Surrogate-model predictions

diamond cubic Si (Fd-3m), Ti on Si's site next to interstitial Mn; surrogate HSE06 (remark: shallow levels aren't counted); donor ionization energy (0/+1): 0.11 eV